Machine-learning estimates, not calculations

Compound	Method	Remark	Work of separation [J/m²]
TiAl3(001) on a Nb4AlC3(0001) substrate	ML-r²SCAN+rVV10	-	4.5
Ta(110) on LaInO3(010) (orthorhombic perovskite structure)	ML-r²SCAN+rVV10	this method failed a lab check: a work of adhesion's change between two substrates	3.6
MnPt(110) on a HoNiSb(110) substrate	ML-r²SCAN+rVV10	this method failed a lab check: work of separation	2.7
Na(111) on a Ru5Si3(100) substrate	ML-r²SCAN+rVV10	-	1.7